Estimates, from a fitted model

Each compound, then its ML-estimated formation enthalpy [eV/at.]
YCo<sub>2</sub>Ge, -0.56
LiMo3, 0.09
GaAgPbSe<sub>2</sub>S, -0.52
CoSi<sub>2</sub>F<sub>10</sub>, -3.12
Ce<sub>5</sub>Si<sub>3</sub>, -0.72
RuPO<sub>4</sub>, -1.83
GdLa<sub>4</sub>, -0.05
ScAsO4, -2.58